Estimates for ideal, clean interfaces

* Ru$_7$B$_3$(10$\bar{1}$0) (P6$_3$mc) deposited on TaSb$_2$(10$\bar{1}$) (C2/m): ML-predicted r²SCAN+rVV10 ideal work of separation (W$_{sep}$) 2.7 J m-2
* MoTe$_2$(001) (P2$_1$/m) deposited on B$_6$As(01$\bar{1}$2) (R$\bar{3}$m): ML-predicted r²SCAN+rVV10 (remark: this method failed a lab check: work of separation) ideal work of separation (W$_{sep}$) 0.7 J m-2
* Nb$_5$B$_6$(010) (Cmmm) deposited on ZnSiN$_2$(010) (Pna2$_1$): ML-predicted r²SCAN+rVV10 (remark: this method failed a lab check: work of separation) ideal work of separation (W$_{sep}$) 3 J m-2
* CuAl$_2$(110) (I4/mcm) deposited on TaIr$_3$(111) (Pm$\bar{3}$m): ML-predicted r²SCAN+rVV10 ideal work of separation (W$_{sep}$) 4.6 J m-2
* ZrRh$_3$(100) (Pm$\bar{3}$m) deposited on LaRhO$_3$(001) (Pnma): ML-predicted r²SCAN+rVV10 (remark: this method failed a lab check: work of separation) ideal work of separation (W$_{sep}$) 3.4 J m-2
* Pnma LaLuO3(001) on I-42d CuGaTe2(110): ML-predicted r²SCAN+rVV10 ideal work of separation (W$_{sep}$) 1.2 J m-2
* Ni(111) on top of N-terminated Ta$_2$N(0001) (ε-Fe2N type): ML-predicted r²SCAN+rVV10 (remark: this method has passed no lab check, and failed one on pairs that react) separation work 3.1 J m-2
* Pn-3m Cu2O(110) on I41/amd Mg2NF(001): ML-predicted r²SCAN+rVV10 ideal work of separation (W$_{sep}$) 1.8 J m-2
* Hf(0001) (P6$_3$/mmc) deposited on CaZnF$_4$(001) (I4$_1$/a): ML-predicted r²SCAN+rVV10 (remark: this method failed a lab check: work of separation) ideal work of separation (W$_{sep}$) 2.6 J m-2
* NbB$_2$(0001) (P6/mmm) deposited on Ti$_5$Si$_3$(10$\bar{1}$0) (P6$_3$/mcm): ML-predicted r²SCAN+rVV10 ideal work of separation (W$_{sep}$) 5.2 J m-2
* Y$_3$Ge$_5$(011) (Fdd2) deposited on SrTiN$_2$(001) (P4/nmm): ML-predicted r²SCAN+rVV10 (remark: this method failed a lab check: work of separation) ideal work of separation (W$_{sep}$) 1.2 J m-2
* Im-3m Nb(111) on Fm-3m HoN(100): ML-predicted r²SCAN+rVV10 (remark: this method failed a lab check: work of separation) ideal work of separation (W$_{sep}$) 2.7 J m-2
* NdPt$_2$(110) (Fd$\bar{3}$m) deposited on CaS(100) (Fm$\bar{3}$m): ML-predicted r²SCAN+rVV10 (remark: this method failed a lab check: work of separation) ideal work of separation (W$_{sep}$) 1.3 J m-2
* Fm-3m ThN(100) on Cmcm Y3Ge4(001): ML-predicted r²SCAN+rVV10 ideal work of separation (W$_{sep}$) 1.6 J m-2
* YSi$_2$(001) (I4$_1$/amd) deposited on MgGeP$_2$(110) (I$\bar{4}$2d): ML-predicted r²SCAN+rVV10 (remark: this method failed a lab check: work of separation) ideal work of separation (W$_{sep}$) 1.2 J m-2
* Ti$_2$AlN(0001) (P6$_3$/mmc) deposited on SrPd$_5$(10$\bar{1}$0) (P6/mmm): ML-predicted r²SCAN+rVV10 ideal work of separation (W$_{sep}$) 5 J m-2
* Mg(0001) on top of TiO$_2$(001) (anatase structure): ML-predicted r²SCAN+rVV10 (remark: this method failed a lab check: a work of adhesion's change between two substrates) separation work 1.2 J m-2
* PaAs(100) (Fm$\bar{3}$m) deposited on Hf$_2$Si(001) (I4/mcm): ML-predicted r²SCAN+rVV10 ideal work of separation (W$_{sep}$) 3 J m-2
* Nb$_3$Si(100) (P4$_2$/n) deposited on Bi$_2$Ir$_2$O$_7$(100) (Fd$\bar{3}$m): ML-predicted r²SCAN+rVV10 ideal work of separation (W$_{sep}$) 3.7 J m-2
* K(110) on top of B-terminated ScB$_2$(0001) (aluminium diboride type): ML-predicted r²SCAN+rVV10 (remark: this method has passed no lab check, and failed one on pairs that react) separation work 1.8 J m-2
* P42/mnm CoGa3(100) on Fm-3m HoTe(100): ML-predicted r²SCAN+rVV10 ideal work of separation (W$_{sep}$) 1.7 J m-2
* Fe$_3$Al(100) (Fm$\bar{3}$m) deposited on VH$_2$(110) (Fm$\bar{3}$m): ML-predicted r²SCAN+rVV10 ideal work of separation (W$_{sep}$) 4.2 J m-2
* Pd(111) (Fm$\bar{3}$m) deposited on Na$_2$S(111) (Fm$\bar{3}$m): ML-predicted r²SCAN+rVV10 (remark: this method failed a lab check: work of separation) ideal work of separation (W$_{sep}$) 0.8 J m-2
* P63/m Nb3Se4(10-10) on P-3m1 Co2AlSi2(0001): ML-predicted r²SCAN+rVV10 ideal work of separation (W$_{sep}$) 1.6 J m-2
* Fm-3m Pb(110) on Pnma Ca2Ge(100): ML-predicted r²SCAN+rVV10 (remark: this method failed a lab check: work of separation) ideal work of separation (W$_{sep}$) 1.2 J m-2
* Co$_2$Si(001) (Pnma) deposited on TaP(103) (I4$_1$md): ML-predicted r²SCAN+rVV10 ideal work of separation (W$_{sep}$) 3.2 J m-2
* CuAu(001) (P4/mmm) deposited on Co$_2$MnSn(100) (Fm$\bar{3}$m): ML-predicted r²SCAN+rVV10 ideal work of separation (W$_{sep}$) 4.2 J m-2
* Mn$_2$Au(110) (I4/mmm) deposited on ZnCr$_2$O$_4$(100) (Fd$\bar{3}$m): ML-predicted r²SCAN+rVV10 (remark: this method failed a lab check: work of separation) ideal work of separation (W$_{sep}$) 2.3 J m-2
* Ta$_2$Si(112) (I4/mcm) deposited on Ga$_2$O$_3$(0001) (R$\bar{3}$c): ML-predicted r²SCAN+rVV10 (remark: this method failed a lab check: work of separation) ideal work of separation (W$_{sep}$) 3.1 J m-2
* Cmcm NiB(111) on I-43d Th3Sb4(110): ML-predicted r²SCAN+rVV10 (remark: this method failed a lab check: work of separation) ideal work of separation (W$_{sep}$) 1.9 J m-2
* YMg(111) (Pm$\bar{3}$m) deposited on Zr$_2$Ni(110) (I4/mcm): ML-predicted r²SCAN+rVV10 ideal work of separation (W$_{sep}$) 3.2 J m-2
* Ag(110) (Fm$\bar{3}$m) deposited on YSb(100) (Fm$\bar{3}$m): ML-predicted r²SCAN+rVV10 ideal work of separation (W$_{sep}$) 1.3 J m-2